# Neural-network predictions for possibly hypothetical materials (not simulated directly)

[ML-r²SCAN on a learned potential's paths] ZrPt (space group #63), platinum vacancy (V_Pt) diffusion, path: the easiest: migration energy = 1.81 eV
[ML-r²SCAN on a learned potential's paths] CaAl2O(BO3)2 (space group #167), calcium interstitial migration, ion charge: 2, path: the easiest: migration energy = 1.12 eV
[ML-r²SCAN on a learned potential's paths] Ti3ScN4 (space group Pm-3m), N migration by the vacancy mechanism, path: the easiest: migration energy = 3.52 eV
[ML-r²SCAN on a learned potential's paths] AgCd2GaS4 (space group Pmn21), Ag migration by the vacancy mechanism, charge: 1, path: the easiest: migration energy = 1.19 eV
[ML-HSE06 on a learned potential's paths] LLF (space group #62), fluorine interstitial migration, ion charge: -1, path: the easiest: migration energy = 0.07 eV
[ML-r²SCAN on a learned potential's paths] Na6In2S (space group #225), sulfur vacancy (V_S) diffusion, path: the easiest: migration energy = 1.89 eV
[ML-r²SCAN on a learned potential's paths] Li5La5YInN10 (space group P31m), N migration by the vacancy mechanism, path: the easiest: migration energy = 1.27 eV
[ML-HSE06 on a learned potential's paths] Li2SiS3 (space group Cmc21), Li migration by the vacancy mechanism, charge: 1, path: the easiest: migration energy = 0.39 eV
[ML-r²SCAN on a learned potential's paths] hexagonal pentatitanium trisilicide, titanium vacancy (V_Ti) diffusion, path: the easiest: migration energy = 1.58 eV
[ML-HSE06 on a learned potential's paths] Cs2U2W2O13 (space group #2), oxygen vacancy (V_O) diffusion, ion charge: -2, path: the easiest: migration energy = 0.68 eV
[ML-r²SCAN on a learned potential's paths] CdSiAsP2 (space group #8), cadmium interstitial migration, ion charge: 2, path: the easiest: migration energy = 0.24 eV
[ML-r²SCAN+rVV10 on a learned potential's paths] InHf2Te4 (space group #10), tellurium interstitial migration, path: the easiest: migration energy = 0.53 eV
[ML-HSE06 on a learned potential's paths] Lu7BiTa8O32 (space group #5), oxygen vacancy (V_O) diffusion, ion charge: -2, path: the easiest: migration energy = 0.78 eV
[ML-HSE06 on a learned potential's paths] CaZrGeO5 (space group #2), calcium vacancy (V_Ca) diffusion, ion charge: 2, path: the easiest: migration energy = 2.15 eV
[ML-HSE06 on a learned potential's paths] Ag2SiS3 (space group #36), silver interstitial migration, ion charge: 1, path: the easiest: migration energy = 0.07 eV
[ML-HSE06 on a learned potential's paths] arsenic(III) sulfide (space group #62), sulfur vacancy (V_S) diffusion, ion charge: -2, path: the easiest: migration energy = 0.61 eV
[ML-r²SCAN on a learned potential's paths] BeAl2SnN4 (space group #8), beryllium vacancy (V_Be) diffusion, ion charge: 2, path: the easiest: migration energy = 2.40 eV
[ML-HSE06 on a learned potential's paths] Sr3RhTe6 (space group #148), strontium vacancy (V_Sr) diffusion, ion charge: 2, path: the easiest: migration energy = 0.75 eV
[ML-r²SCAN on a learned potential's paths] lithium triniobate (space group #15), lithium interstitial migration, ion charge: 1, path: the easiest: migration energy = 0.61 eV
[ML-r²SCAN on a learned potential's paths] Ni3InAl2 (space group #123), indium vacancy (V_In) diffusion, path: the easiest: migration energy = 0.46 eV
[ML-HSE06 on a learned potential's paths] NaSc6Hf2N9 (space group #160), hafnium vacancy (V_Hf) diffusion, ion charge: 3, path: the easiest: migration energy = 3.08 eV
[ML-r²SCAN on a learned potential's paths] CaSi2B2O8 (space group #2), silicon vacancy (V_Si) diffusion, ion charge: 2, path: the easiest: migration energy = 2.37 eV
[ML-r²SCAN on a learned potential's paths] Cu2FeSb (space group #139), copper vacancy (V_Cu) diffusion, path: the easiest: migration energy = 0.59 eV
[ML-r²SCAN+rVV10 on a learned potential's paths] BaPdAs (space group #187), barium vacancy (V_Ba) diffusion, path: the easiest: migration energy = 1.51 eV